Output of a DFT surrogate for materials that may not exist (not first-principles results).

Calculations on RuMgBa [No. 12] with ML-r2SCAN+rVV10 yield a bulk modulus K of 28.4 GPa. With ML-r²SCAN, we obtain for Y3MnC4 [Immm] a bulk modulus K of 129 GPa. Calculations on Hf$_2$Au$_2$O$_5$ [No. 12] with ML-r²SCAN yield a bulk modulus K of 132 GPa. Calculations on SrSi2S5 [R-3c] with ML-r2SCAN+rVV10 yield a bulk modulus K of 32.0 GPa.